Rough figures, taken from calculations and perturbed at random

| Crystal | Space group | Case | Functional | Remark | Result |
|---|---|---|---|---|---|
| bulk hexagonal BN | - | substitutional aluminum on the boron sublattice next to a N_B substitution | approximate HSE06 | some electrons of Al_B–N_B(-2) may be the host's own; the host may rearrange around Al_B–N_B(-2); some electrons of Al_B(-2) may be the host's own | binding energy of the -2 complex 0.83 eV |
| CuAu-I ordered InGaAs2 | P-4m2 | S on As's site next to S on As's site, an ordered alloy | approximate HSE06 | - | binding energy (positive if they attract) (S_As(+1) + S_As(+1) → S_As–S_As(+2)) -0.32 eV |
| monoclinic HfO2 | - | nearest-neighbor pair of an O vacancy and a Zr atom occupying a Hf site | approximate HSE06 | - | +1/0 thermodynamic level (from VBM) 4.19 eV |
| wurtzite AlN | P63mc | Ca_Al-Mg_Al complex | approximate HSE06 | - | binding energy of the pair in charge state -2 -0.4 eV |